Rough figures, taken from calculations and perturbed at random.

Approximate HSE06 + spin-orbit coupling | GaP/GaAsP (P content 43.75%) (substrate: AlP(001)) | hole barrier from the first layer into the second | about -0.54 eV
For Be on Al's site next to a vacancy of Al in wurtzite AlN (P63mc) (remark: Be_Al–v_Al(-4) may not be converged; Be_Al–v_Al can rearrange into a lower defect; v_Al can rearrange into a lower defect), the binding energy (positive if they attract) (Be_Al(-1) + v_Al(-3) → Be_Al–v_Al(-4)) expected from approximate PBE0 is -1.18 eV.
Property: hole barrier from the lower sheet into the upper; system: BiBrTe on MoSi2N4 (remark: this method failed a lab check: barrier for holes); approximate r2SCAN+rVV10 with HSE06 band edges value: about 0.81 eV.
We report the approximate r2SCAN+rVV10 with HSE06 band edges valence offset (film less substrate) for the cubic PtP₂(110)/cubic InSb(110) heterointerface as about -0.11 eV.
The approximate DFT (r2SCAN) prediction for the metastable transition level above valence band (+5/+4) of C on O's site next to La on Hf's site in HfZrO4 (Pc, an ordered alloy) (remark: the host may rearrange around C_O–La_Hf(+5); C_O–La_Hf(+5) may not be converged) is about 3.2 eV.
The approximate hybrid DFT (HSE06) data give the binding energy (positive if they attract) (Sc_Hf(-1) + Ta_Hf(+1) → Sc_Hf–Ta_Hf(0)) for the Sc-Ta pair (Sc(Hf)–Ta(Hf)) in monoclinic HfZrO₄ (hafnium zirconate) (Pc, ordered alloy) as -0.10 eV.
The transition level below conduction band (+2/+1) obtained with approximate hybrid DFT (HSE06) for the La-vacancy pair (La(Al)–V(O)) in alpha-aluminum(III) oxide (R3̄c) is 3.83 eV.
Note on an interstitial O atom at the Si₀.₅Ge₀.₅-on-Ge(001) interface (incorporated dose: 0.78x10^14 at/cm2) (remark: the alloy is an ordered stand-in): segregation energy (from the interior of Ge) with approximate DFT (r2SCAN) is -1.88 eV.
The predicted electron barrier from the lower sheet into the upper for SbI3 on ZrS2, using approximate r2SCAN+rVV10 with HSE06 band edges, is 1.02 eV.
With exchange and correlation described by approximate hybrid DFT (HSE06), the binding energy (positive if they attract) (C_Si(0) + C_Si(0) → C_Si–C_Si(0)) for C on Si's site next to C on Si's site in 4H-SiC (P63mc) is -0.4 eV.
For a system consisting of B substituting for Si in plane 4 (site 1, 4 Si neighbors) at the a-Ti₀.₅₀Si₀.₅₀/Si interface, sample 6, the approximate r2SCAN (VASP, relaxed) segregation energy from the bulk is -0.66 eV.
Our approximate r2SCAN+rVV10 with HSE06 band edges estimate of the valence offset (film less substrate) for the hexagonal CuAlO₂(101̄0)/rock-salt MgO(100) heterointerface is about 2.0 eV.
